The following values are all machine-learning estimates of the named functional's results, rather than calculations or measurements. Some random noise has been added.

Evaluating the interfacial segregation energy for the boron interstitial placed at the RuZn3-on-Si (001) interface (remark: an idealized interface) with estimated DFT-r2SCAN gives -3.33 eV.
With exchange and correlation described by estimated DFT-r2SCAN, the energy of segregation (dopant at the optimal interface site minus dopant in the semiconductor) for the Ni2Ge (Co2Si type)/Ge (001) interface with arsenic on a host lattice site (remark: an idealized interface) is -1.1 eV.
In this work, the energy of segregation (dopant at the optimal interface site minus dopant in the semiconductor) for interstitial chlorine at the W (bcc)/Ge (001) interface (remark: an idealized interface) at the estimated DFT-r2SCAN level is -3.4 eV.
Q: What is the estimated DFT-r2SCAN solute segregation energy (energy with the dopant at its preferred interface site less that with it in the semiconductor) for tellurium on a host lattice site at the Si (001) face beneath a layer of Zr5Pb3 (remark: an idealized interface)? A: about -1.83 eV.
The estimated DFT-r2SCAN value of the interfacial dopant segregation energy for the Pd2Ge/Si (111) interface with an extra carbon atom between lattice sites (remark: an idealized interface) is -0.8 eV.
The minimum segregation energy (interface minus semiconductor interior, at the most favourable site) for an interstitial chlorine atom where BaSi meets Ge (111) (remark: an idealized interface), according to estimated DFT-r2SCAN, is about -5.0 eV.
Evaluating the minimum segregation energy (interface minus semiconductor interior, at the most favourable site) for one vanadium atom in an interstitial position at the buried interface of Ta3Sn-covered Si (110) (remark: an idealized interface) with estimated DFT-r2SCAN gives about -2.55 eV.
In estimated DFT-r2SCAN, the dopant segregation energy (positive if the dopant prefers the semiconductor interior to every interface site) associated with substitutional zinc on the Ge site at the ZrSi/Ge (110) interface (remark: an idealized interface) is -1.37 eV.
Within the estimated DFT-r2SCAN approximation, the best-site segregation energy for an extra chromium atom between lattice sites at the boundary between Si (001) and a film of La3In (remark: an idealized interface) takes the value about -1.9 eV.
For a system consisting of substitutional arsenic on the Si site at the junction of HfGe and Si (110) (remark: an idealized interface), the estimated DFT-r2SCAN best-site segregation energy (interface minus semiconductor interior) is about -1.2 eV.
With exchange and correlation described by estimated DFT-r2SCAN, the dopant segregation energy (positive if the dopant prefers the semiconductor interior to every interface site) for the Se_Si substitutional defect at an interface site in the Pb/Si (111) stack (remark: an idealized interface) is -2.6 eV.
